Estimated by a model fitted to DFT

## GaN (gallium nitride), N(i)-W(Ga)
ML-estimated HSE06 results
E_b for E_F at the CBM (energy cost of separating the pair): 1.87 eV

## HfO2 (hafnium oxide) (Pca2_1), C(i)-F(O)
ML-estimated HSE06 results
E_b for neutral pair from neutral constituents (energy cost of separating the pair): 2.33 eV

## 4H-silicon carbide, Hf(Si)-Be(C)
ML-HSE06 results
E_b for Be(C) (q = 0) + Hf(Si) (q = 0) -> (Be(C)-Hf(Si)) (q = 0) (energy cost of separating the pair): 0.8 eV